Estimates, from a fitted model

ML-estimated high-frequency dielectric constant
Rh₂HgO₄ 7.2
AgLaO₃ 7.9
CaGeAs2 10.7
Te0.8As7.2S8.1 7.7
Pb3NiTa2O9 5.8
ZnAs0.12Sb1.88Te4 24.2
CsDy3I10 3.96
V2FeS5 14.3
ZnSc₂Te₄ 9.3
Sc₂Te₃O₁₂ 4.05
Al₂FeS₄ 5.9
RhBr3 6.1
Sr₃LaI₆Br₃ 4.02
BaFe2B2O7 3.75
CsTe3Cl13 3.87
KSr₄(BN₂)₃ 3.76
Rb2Ce3Zr6Br2O24 3.97
Ge₀.₄Ca₀.₆Se 8.0
Ag₃RuF₇ 3.18
PInS2O8 2.89
TlAlS₂ 6.0
Cs4H30Se2O23 2.19
P63mc Al0.64In0.36N 4.79
P4/nmm LaFeAsSe 13.5